# Values estimated by a neural network for real and hypothetical materials (not first-principles results)

ordered ZnTe0.75Se0.25 [P-43m] by ML-r2SCAN → hole effective mass 0.52 mₑ